compound, space group, method, bare plasma frequency ωpl [eV]
Sc2Pd4Ge3, P-3m1, ML-r²SCAN, 3.61